formula; space group; functional; result
Ba3Sr3W2N8; P212121; ML-DFT (r2SCAN); mh* 10.5 m_0
Y7S2NI12; P-1; ML-r2SCAN+rVV10; mh* 6.3 m_0
Zn3AlPS3; R3m; ML-DFT (r2SCAN); mh* 0.73 m_0
Mg3TeS2; #164; ML-r2SCAN+rVV10; mh* 0.70 m_0
Cs16Ba8CdPb7F48; #225; ML-DFT (r2SCAN); mh* 1.75 m_0
LiHgGeI4; #2; ML-r2SCAN+rVV10; mh* 0.97 m_0
NaNd3GeS7; #173; ML-r2SCAN+rVV10, averaged at 300 K; average hole effective mass 1.42 m_0
Li2HgZrF8; I-4; ML-DFT (r2SCAN); mh* 13.3 m_0
Cr12H20Br2N2OSi; #2; ML-r2SCAN+rVV10; mh* 19.1 m_0
AsGaF6; #148; ML-DFT (r2SCAN); mh* 2.00 m_0
MgGaAlTe2Se2; #1; ML-r2SCAN+rVV10; mh* 0.85 m_0
YNbO3(TeO3); P-1; ML-DFT (r2SCAN); mh* 3.8 m_0